Machine-learning estimates, not calculations

Compound	Space group	Case	Functional	Remark	Result
α-quartz silicon(IV) oxide	P3₂21, no. 154	copper hopping between interstitial positions, +2 charge state	estimated r²SCAN	-	migration barrier 0.23 eV
theta-aluminium oxide	C2/m, no. 12	fluorine substituting for oxygen complexed with nickel at an interstitial site	estimated HSE06	shallow levels aren't counted	transition level above valence band (+2/+1) 2.79 eV
SiC	P63mc	Mo migration by the vacancy mechanism, 4H, on Si's site, paired with a vacancy of Si, charge +3	ML-r²SCAN	-	migration barrier 5.18 eV
ferroelectric orthorhombic hafnium dioxide	-	lanthanum substituting for hafnium complexed with manganese at an interstitial site	estimated HSE06	-	binding energy (positive if they attract) (between neutral defects) 3.41 eV
In2O3	Ia-3	Hf migration by the interstitial mechanism, bixbyite, charge +2	ML-estimated r²SCAN	-	migration barrier 1.9 eV
ZrO2	P21/c	S migration by the vacancy mechanism, monoclinic, on O's site, paired with a vacancy of O, charge -2	ML-predicted r²SCAN	-	migration barrier 3.02 eV
diamond-cubic Ge	Fd-3m	Al on Ge's site next to interstitial Fe	ML-HSE06	-	binding energy (positive if they attract) (Al_Ge(-1) + Fe_i(+1) + h⁺ → Al_Ge–Fe_i(+1)) 0.59 eV
diamond cubic Si	Fd-3m	I on Si's site next to interstitial O	ML-HSE06	-	binding energy (positive if they attract) (I_Si(+3) + O_i(0) → I_Si–O_i(+3)) 0.14 eV
β-Si3N4	P63/m	Sn on Si's site next to interstitial Li	surrogate HSE06	-	binding energy (positive if they attract) (Sn_Si(-2) + Li_i(+1) → Sn_Si–Li_i(-1)) 1.97 eV
Cu2O	Pn-3m	Si on Cu's site next to a vacancy of O	ML-HSE06	-	binding energy (positive if they attract) (Si_Cu(+1) + v_O(0) → Si_Cu–v_O(+1)) -0.07 eV
zircon-type hafnium(IV) silicate	I4₁/amd, no. 141	vanadium hopping between interstitial positions, +5 charge state	ML-r²SCAN	-	migration barrier 1.05 eV
hexagonal gallium mononitride	-	rhenium substituting for gallium complexed with a native nitrogen interstitial	ML-HSE06	shallow levels aren't counted	transition level above valence band (0/-1) 2.91 eV
tungstenite (tungsten(IV) sulfide)	P6₃/mmc, no. 194	indium substituting for tungsten complexed with tantalum substituting for tungsten	ML-predicted HSE06	shallow levels aren't counted	transition level above valence band (-2/-3) 0.97 eV
TiO2	I41/amd	Se migration by the interstitial mechanism, anatase, charge +2	surrogate r²SCAN	-	migration barrier 1.46 eV
diamond (carbon)	-	substitutional lithium dopant complexed with a substitutional sulfur dopant	ML-HSE06	shallow levels aren't counted	transition level above valence band (+1/0) 1.78 eV
beta-gallia	C2/m, no. 12	nitrogen substituting for oxygen complexed with copper at an interstitial site	ML-HSE06	-	binding energy (positive if they attract) (N_O(0) + Cu_i(+1) → N_O–Cu_i(+1)) 0.75 eV
zinc blende Si₀.₅Ge₀.₅	-	magnesium substituting for silicon complexed with scandium substituting for germanium, alloy with ordered site occupancy	estimated HSE06	-	binding energy (positive if they attract) (Mg_Si(-1) + Sc_Ge(-1) → Mg_Si–Sc_Ge(-2)) -0.11 eV
cubic indium monophosphide	F4̄3m, no. 216	sulfur substituting for phosphorus complexed with chlorine at an interstitial site	ML-predicted HSE06	-	binding energy (positive if they attract) (S_P(+1) + Cl_i(+1) → S_P–Cl_i(+2)) -0.22 eV
h-boron nitride	-	zirconium substituting for boron complexed with hydrogen at an interstitial site	surrogate HSE06	shallow levels aren't counted	transition level above valence band (0/-1) 5.34 eV
zinc-blende GaP	F-43m	Se on P's site next to interstitial Cu	ML-estimated HSE06	-	binding energy (positive if they attract) (Se_P(+1) + Cu_i(+1) → Se_P–Cu_i(+2)) -0.36 eV
cubic boron monoarsenide	-	tantalum substituting for boron complexed with hydrogen at an interstitial site	ML-predicted HSE06	-	binding energy (positive if they attract) (Ta_B(+1) + H_i(0) → Ta_B–H_i(+1)) 1.53 eV
B4 zinc monoxide	-	nitrogen substituting for oxygen complexed with phosphorus substituting for oxygen	surrogate HSE06	-	binding energy (positive if they attract) (Fermi level at the valence band's top) 1.03 eV
sphalerite zinc telluride	-	scandium substituting for zinc complexed with a tellurium-site vacancy	ML-predicted HSE06	-	binding energy (positive if they attract) (Sc_Zn(+1) + v_Te(0) → Sc_Zn–v_Te(+1)) 0.51 eV
rhombohedral lithium metatantalate	R3c, no. 161	boron hopping between interstitial positions, -1 charge state	ML-r²SCAN	-	migration barrier 1.39 eV
bcc wolfram	Im3̄m, no. 229	vacancy-assisted diffusion of substitutional sulfur on tungsten sites	ML-estimated r²SCAN	-	migration barrier 1.93 eV
indium gallium zinc oxide	P2/m, no. 10	nitrogen substituting for oxygen complexed with silicon substituting for indium, alloy with ordered site occupancy	ML-estimated HSE06	shallow levels aren't counted	transition level above valence band (+1/0) 1.63 eV
ordered Hf₀.₅Zr₀.₅O₂	Pc, no. 7	carbon substituting for zirconium complexed with chromium at an interstitial site, alloy with ordered site occupancy	surrogate HSE06	-	binding energy (positive if they attract) (C_Zr(-4) + Cr_i(0) → C_Zr–Cr_i(-4)) 2.69 eV
zinc-blende GaAs	F-43m	Al on Ga's site next to Na on Ga's site	ML-HSE06	shallow levels aren't counted	transition level above valence band (0/-1) 0.14 eV
zinc blende cadmium(II) telluride	F4̄3m, no. 216	boron hopping between interstitial positions, -1 charge state	estimated r²SCAN	-	migration barrier 0.76 eV
orthorhombic disilicon dinitride oxide	Cmc2₁, no. 36	tin hopping between interstitial positions, +2 charge state	ML-r²SCAN	-	migration barrier 0.92 eV
tetragonal strontium titanium oxide	-	cadmium substituting for titanium complexed with fluorine substituting for oxygen	ML-estimated HSE06	-	binding energy (positive if they attract) (Cd_Ti(0) + F_O(+1) → Cd_Ti–F_O(+1)) 0.22 eV
wurtzite AlN	P63mc	Li on Al's site next to Mn on Al's site	estimated HSE06	-	binding energy (positive if they attract) (between neutral defects) 1.6 eV